| compound | theory | VBO (SiSe$_2$ − SrTiO$_3$) [eV] |
|---|---|---|
| orthorhombic SiSe$_2$ (110)/cubic SrTiO$_3$ (100) stack | ML-r²SCAN+rVV10 with HSE06 band edges | 0.18 |